# Properties predicted by machine learning for real and hypothetical materials (not calculations)

[ML-r2SCAN meta-GGA] glassy 78.2ZnO·8Ga₂O₃·6.9In₂O₃·6.9SnO₂ (remark: a learned potential made the glass): total dielectric constant (electronic + ionic) = 13.2
[ML-r2SCAN meta-GGA] glassy Ge₁₇Si₁₀Sb₁₄Te₅₉ (remark: a learned potential made the glass): total dielectric constant (electronic + ionic) = 25.4
[ML-r2SCAN meta-GGA] amorphous Al53Sr47 oxide (remark: a learned potential made the glass): total dielectric constant (electronic + ionic) = 10.6
[ML-r2SCAN meta-GGA] glassy 91.3HfO₂·5.4Y₂O₃·3.3La₂O₃ (remark: a learned potential made the glass): total dielectric constant (electronic + ionic) = 19.5
[ML-r2SCAN meta-GGA] glassy 52.7Al₂O₃·47.3ZrO₂ (remark: a learned potential made the glass): total dielectric constant (electronic + ionic) = 13.1
[ML-r2SCAN meta-GGA] glassy 22.7Ta₂O₅·41.1TeO₂·19.1Nb₂O₅·17SrO (remark: a learned potential made the glass): total dielectric constant (electronic + ionic) = 20.5
[ML-r2SCAN meta-GGA] glassy 76.3ZrO₂·17.5SiO₂·3.1Al₂O₃·3.1ZnO (remark: a learned potential made the glass): total dielectric constant (electronic + ionic) = 18.4
[ML-r2SCAN meta-GGA] amorphous La37Zr35Hf28 oxide (remark: a learned potential made the glass): total dielectric constant (electronic + ionic) = 23.1